Calculated results with some random noise added

| Formula | System | Method | Migration barrier (in all three dimensions) [eV] |
|---|---|---|---|
| CdTe | -1 state of interstitial Br atoms, zinc-blende | approximate r2SCAN | 1.06 |